These calculated values have been blurred a little, so none is exact.

Here the metastable (2+/+) level relative to the valence band maximum for C on N's site next to interstitial H in beta-Si3N4 (P63/m) is given by approximate hybrid DFT (HSE06) as 0.07 eV.
With the approximate r2SCAN+rVV10 with HSE06 band edges functional, the valence band step from SnS2 to BiOI for a vertical SnS2/BiOI heterostructure of monolayers (remark: this method failed a lab check: barrier for holes) works out to 0.83 eV.
Turning to Ru interstitial migration in hexagonal BN (P63/mmc, hexagonal, q=+1, unpaired electrons: 1) (remark: If the spin changes on the way, to 3 unpaired electrons, the barrier in r2SCAN could be as low as 1.15 eV; If the spin changes on the way, to 3 unpaired electrons, the barrier in HSE06 could be as low as 1.23 eV), the approximate DFT (r2SCAN) E_mig within the (0 0 1) plane amounts to about 0.90 eV.
The binding energy of the complex (neutral pair from neutral constituents, energy released on pairing) for the F_i-B_Si associate in zinc-blende SiGe (an ordered alloy) (remark: B_Si–F_i(0) can rearrange into a lower defect; B_Si–F_i can rearrange into a lower defect; B_Si(-1) can rearrange into a lower defect; F_i can rearrange into a lower defect), according to approximate hybrid DFT (HSE06), is 1.34 eV.
If approximate hybrid DFT (HSE06) is used for the C_O-C_O associate in m-ZrO2 (remark: a level of C_O–C_O may be missing), the resulting metastable (0/-) level's depth below the conduction band minimum is about 1.15 eV.
[approximate DFT (r2SCAN)] The lowest obtained energy ΔE_min at 4.98 Å defect spacing and charge +3, measured from the closest-pair configuration for the V_O-Si_In associate in c-In2O3 is about 0.33 eV.
If approximate DFT (r2SCAN) is used for boron replacing germanium or silicon at the interface between the Ge layer and the Si0.25Ge0.75(001) substrate (1.59×10¹⁴ per cm²) (remark: the alloy is an ordered stand-in), the resulting interface segregation energy E_seg with respect to bulk Ge is 0.02 eV.
